Estimates from a network trained on simulations for materials that may not exist (not first-principles results)

- 12R-Ru$_3$ZrBa$_4$O$_{12}$: ML-DFT-r2SCAN shear modulus 52 GPa
- orthorhombic AlGa$_7$Pd$_2$Rh$_4$Co$_6$ (No. 38): ML-DFT-PBEsol shear modulus 75 GPa
- rhombohedral SnTi$_3$P$_6$O$_{24}$ (No. 146): ML-r2SCAN+U shear modulus 45.1 GPa
- trigonal Rh$_{19}$Co$_3$Ta$_{12}$Zr$_4$ (No. 157): ML-DFT-r2SCAN shear modulus 81 GPa